Neural-network predictions for known or invented materials:

compound	space group	functional	electronic permittivity
RbDyMo2O8	P4/nnc	ML-r²SCAN	3.42